Estimates, from a fitted model

compound | ML-estimated bulk modulus K [GPa]
GdPSe | 82
SrBa3La2Sb2O12 | 120
Zn8Ni5 | 124
BrCl₆Cs₂HMo | 12.5
AuNi₃Te₂ | 85
B₂H₈Ni | 19.3
CaS₃Sn | 57
ClNSn | 40.2
Fe₂P₂S₇ | 32.4
TiN2 | 306
BiRe₃ | 179
Cd₁₂Ge₁₇In₈O₅₈ | 137
AsI₃O₁₃SbSc | 42.7
Al₀.₆₄Gd₀.₁₆Co₆.₃₂W₀.₈₈ | 205
La₂Pd₀.₀₃Co₂.₉₁₉ | 64
As₀.₉Bi₀.₁S₂ | 18.2
Na₃O | 21.9
HNdO₂ | 94
Na₀.₈Ag₀.₂F | 51
Ca₀.₂Mn₀.₈Sb₂ (P2₁/m, #11) | 54
Yb₀.₃Ca₀.₇ | 18.4
As₂Te | 45.8
C₄MgN₇Yb | 60
Ge₄O | 46.9